Estimated by a model fitted to DFT

rutile TiO2 [No. 136], Re(Ti)-F(O) / ML-estimated HSE06 / binding energy Eb for Fermi level at the host's own trapped hole's level (positive if bound) -0.2 eV
cubic Sc2O3, Ni(i)-Ca(Sc) / surrogate HSE06 / binding energy Eb for Ca(Sc)[−] + Ni(i)[+] → (Ca(Sc)-Ni(i))[0] (positive if bound) 0.49 eV
zircon-type HfSiO4, Si(Hf)-K(Si) / estimated HSE06 / binding energy Eb for K(Si)[+] + Si(Hf)[0] → (K(Si)-Si(Hf))[+] (positive if bound) 2.37 eV
rhombohedral LaAlO3 [No. 167], Sr(La)-Sn(La) / ML-HSE06 / binding energy Eb for Sn(La)[−] + Sr(La)[−] → (Sn(La)-Sr(La))[2−] (positive if bound) -0.07 eV
3C-SiC [F-43m], As on C's site next to interstitial K / ML-estimated HSE06 / binding energy Eb for As(C)[+] + K(i)[+] → (As(C)-K(i))[2+] (positive if bound) -0.33 eV
bixbyite In2O3 [No. 206], Ti(In)-Cu(In) / estimated HSE06 / binding energy Eb for neutral defects (positive if bound) 1.88 eV
h-BN [P63/mmc], Cd on B's site next to Zn on B's site / surrogate HSE06 / binding energy Eb for Cd(B)[−] + Zn(B)[−] → (Cd(B)-Zn(B))[2−] (positive if bound) -0.98 eV
rutile SnO2 [P42/mnm], Ge on Sn's site next to interstitial Cu / surrogate HSE06 / binding energy Eb for Ge(Sn)[0] + Cu(i)[+] → (Ge(Sn)-Cu(i))[+] (positive if bound) 0.35 eV